Surrogate-model predictions

Crystal	Symmetry	Case	Method	Remark	Result
Si$_2$N$_2$O	Cmc2$_1$, orthorhombic	$\mathrm{F_{i}}$-$\mathrm{Ca_{Si}}$ associate	ML-estimated HSE06	shallow levels aren't counted	(2+/1+) level relative to the valence band maximum 0.04 eV
low quartz (SiO$_2$)	-	$\mathrm{H_{i}}$-$\mathrm{Ga_{Si}}$ associate	ML-predicted HSE06	-	pair binding energy (($\mathrm{Ga_{Si}}$–$\mathrm{H_{i}}$) (q = +1) formed from $\mathrm{Ga_{Si}}$ (q = 0) + $\mathrm{H_{i}}$ (q = +1), positive means attraction) 0.66 eV
rutile GeO2	P42/mnm	B on Ge's site next to interstitial Cl	surrogate HSE06	shallow levels aren't counted	(2+/1+) level relative to the valence band maximum 0.44 eV
MgO	-	$\mathrm{Co_{i}}$-$\mathrm{Re_{Mg}}$ associate	surrogate HSE06	-	pair binding energy (($\mathrm{Re_{Mg}}$–$\mathrm{Co_{i}}$) (q = +4) formed from $\mathrm{Re_{Mg}}$ (q = +2) + $\mathrm{Co_{i}}$ (q = +2), positive means attraction) -1.4 eV
monoclinic ZrO$_2$	-	$\mathrm{Si_{Zr}}$-$\mathrm{Ba_{Zr}}$ associate	estimated HSE06	shallow levels aren't counted	(1+/0) level relative to the valence band maximum 0.6 eV
HfO$_2$	P2$_1$/c, monoclinic	vacancy-assisted diffusion of substitutional P on O sites, monoclinic, charge state -1	surrogate r²SCAN	-	migration barrier 3.1 eV
wurtzite ZnO	P63mc	vacancy of O next to interstitial Be	estimated HSE06	-	pair binding energy (neutral defects, positive means attraction) 0.34 eV
Al$_2$O$_3$	C2/m, monoclinic	vacancy-assisted diffusion of substitutional Li on Al sites, θ-phase, charge state -5	surrogate r²SCAN	-	migration barrier 2.21 eV
monoclinic Ga$_2$O$_3$	-	$\mathrm{Cu_{i}}$-$\mathrm{K_{Ga}}$ associate	ML-HSE06	shallow levels aren't counted	acceptor ionization energy (0/1−) 2.7 eV
HfSiO4	I41/amd	Br on O's site next to a vacancy of Hf	estimated HSE06	shallow levels aren't counted	(1+/0) level relative to the valence band maximum 1.36 eV
diamond (C)	-	$\mathrm{Na_{i}}$-$\mathrm{Zn_{C}}$ associate	ML-estimated HSE06	shallow levels aren't counted	acceptor ionization energy (0/1−) 1.95 eV
AlN	-	$\mathrm{Mn_{Al}}$-$\mathrm{Ga_{Al}}$ associate	ML-HSE06	-	pair binding energy (($\mathrm{Ga_{Al}}$–$\mathrm{Mn_{Al}}$) (q = +2) formed from $\mathrm{Ga_{Al}}$ (q = 0) + $\mathrm{Mn_{Al}}$ (q = +2), positive means attraction) -0.01 eV
4H-SiC	P6$_3$mc, hexagonal	$\mathrm{Cl_{C}}$-$\mathrm{Be_{C}}$ associate	estimated HSE06	-	pair binding energy (($\mathrm{Be_{C}}$–$\mathrm{Cl_{C}}$) (q = 0) formed from $\mathrm{Be_{C}}$ (q = -2) + $\mathrm{Cl_{C}}$ (q = +2), positive means attraction) 2.23 eV
CaF$_2$	Fm-3m, cubic	$\mathrm{Ge_{Ca}}$-$\mathrm{Cd_{Ca}}$ associate	ML-estimated HSE06	shallow levels aren't counted	(3+/2+) level's depth below the conduction band minimum 8.87 eV
ZnSe	-	diffusion of interstitial Mn, charge state +3	ML-estimated HSE06	-	migration barrier 0.89 eV
LaAlO$_3$	R-3c, rhombohedral	diffusion of interstitial N, rhombohedral, charge state -1	estimated HSE06	-	migration barrier 1.52 eV
cassiterite (SnO$_2$)	-	$\mathrm{Y_{Sn}}$-$\mathrm{Hf_{Sn}}$ associate	ML-predicted HSE06	shallow levels aren't counted	(1+/0) level relative to the valence band maximum 0.42 eV
CdTe	F-43m	He migration by the interstitial mechanism, zinc-blende, charge 0	estimated HSE06	-	migration barrier 0.5 eV
zinc-blende Si$_{0.5}$Ge$_{0.5}$	F-43m, cubic	$\mathrm{C_{i}}$-$\mathrm{Se_{Si}}$ associate, ordered alloy structure	ML-predicted HSE06	-	pair binding energy (($\mathrm{Se_{Si}}$–$\mathrm{C_{i}}$) (q = +1) formed from $\mathrm{Se_{Si}}$ (q = +1) + $\mathrm{C_{i}}$ (q = 0), positive means attraction) 0.92 eV
beta-Si$_3$N$_4$	-	$\mathrm{Nb_{Si}}$-$\mathrm{C_{N}}$ associate	ML-HSE06	shallow levels aren't counted	(1−/2−) level relative to the valence band maximum 5.02 eV
hexagonal La$_2$O$_3$	-	$\mathrm{Cl_{i}}$-$\mathrm{Hf_{La}}$ associate	surrogate HSE06	-	pair binding energy (($\mathrm{Hf_{La}}$–$\mathrm{Cl_{i}}$) (q = 0) formed from $\mathrm{Hf_{La}}$ (q = +1) + $\mathrm{Cl_{i}}$ (q = -1), positive means attraction) 0.75 eV
diamond cubic Si	Fd-3m	P on Si's site next to Pd on Si's site	estimated HSE06	shallow levels aren't counted	(1+/0) level relative to the valence band maximum 0.55 eV
ZnTe	F-43m	Sn on Zn's site next to interstitial Na	ML-predicted HSE06	-	pair binding energy (($\mathrm{Sn_{Zn}}$–$\mathrm{Na_{i}}$) (q = +3) formed from $\mathrm{Sn_{Zn}}$ (q = +2) + $\mathrm{Na_{i}}$ (q = +1), positive means attraction) -0.6 eV
c-BN	-	$\mathrm{Cu_{i}}$-$\mathrm{Cl_{N}}$ associate	ML-predicted HSE06	shallow levels aren't counted	acceptor ionization energy (0/1−) 5.68 eV